Machine-learning estimates, not calculations

monoclinic HfO2, nearest-neighbor pair of a Cu atom at an interstitial site and Nb at a Hf site
functional: estimated HSE06
remark: shallow levels aren't counted
+3/+2 level, VBM-referenced: 2.08 eV